Estimated by a model fitted to DFT

compound & space group & system & theory & migration barrier [eV] \\
\hline
ZnTe (zinc telluride) & F-43m, no. 216 & zinc-vacancy-assisted migration of zinc-site iron, zinc-blende, q = -2 & ML-r²SCAN & 1.29 \\